Rough figures, taken from calculations and perturbed at random.

The approximate DFT (r2SCAN) energy to transfer the dopant from the GaSb interior to the interface for Si substituting for Ga at the InAs/GaSb(001) heterointerface (1.33·10¹⁴ at./cm²) is about -0.1 eV.
The energy to transfer the dopant from the GaN interior to the interface for silicon substituted for aluminum or gallium at the interface between AlN and the GaN(0001) substrate (2.85·10¹⁴ at./cm²), according to approximate DFT (r2SCAN), is 0.2 eV.
Here the energy to transfer the dopant from the GaP interior to the interface for Br as an interstitial at the interface of GaP on Si(001) (0.84×10¹⁴ per cm²) is given by approximate DFT (r2SCAN) as -0.3 eV.
Property: energy to transfer the dopant from the GaN interior to the interface; system: Sb substituting for N at the Al0.25Ga0.75N/GaN(0001) heterointerface (2.85·10¹⁴ at./cm²); approximate hybrid DFT (HSE06) value: -0.13 eV.
For a system consisting of aluminum occupying Ge or Si lattice sites at the interface of germanium on (001)-oriented silicon (0.84·10¹⁴ at./cm²), the approximate DFT (r2SCAN) ΔE_seg (bulk Si → interface) is about -0.60 eV.
Checked the approximate DFT (r2SCAN) ΔE_seg (bulk Si → interface) for substitutional Be on the Si site at the GaP/Si(001) interface (1.69·10¹⁴ at./cm²) and got about -1.02 eV.
The approximate DFT (r2SCAN) prediction for the energy to transfer the dopant from the In0.5Ga0.5P interior to the interface of substitutional Mn on the Al, Ga or In site at the In0.5Al0.5P/In0.5Ga0.5P(001) heterointerface (1.55·10¹⁴ at./cm²) is 0.1 eV.
The energy to transfer the dopant from the Si0.25Ge0.75 interior to the interface obtained with approximate DFT (r2SCAN) for Bi in place of Ge or Si at the interface of Ge on Si0.25Ge0.75(001) (1.59×10¹⁴ per cm²) (remark: the alloy is an ordered stand-in) is about 0.0 eV.
Based on approximate DFT (r2SCAN), the ΔE_seg (bulk Si → interface) for Te substituting for Ge or Si at the Si0.75Ge0.25/Si(110) heterointerface (0.6·10¹⁴ at./cm²) (remark: the alloy is an ordered stand-in) is estimated at -0.03 eV.
For reference, the approximate DFT (r2SCAN) ΔE_seg (bulk Ge → interface) for Sb_Ge or Sb_Si at the Ge/Si0.25Ge0.75(001) heterointerface (1.59·10¹⁴ at./cm²) (remark: the alloy is an ordered stand-in) is about 0.04 eV.
